orthorhombic BaEr₂ZnS₅ in Fmm2, orthorhombic by ML-HSE06 -> clamped-ion polarisability 29 Å³ per formula unit
orthorhombic Na₃VOSe₃ in Cmc2₁, orthorhombic by ML-r2SCAN -> clamped-ion polarisability 23 Å³ per formula unit